a (10-12)-oriented PbZnBa surface [P63/mmc] was studied in ML-DFT (PBEsol), where its surface formation energy equals 0.63 J m⁻².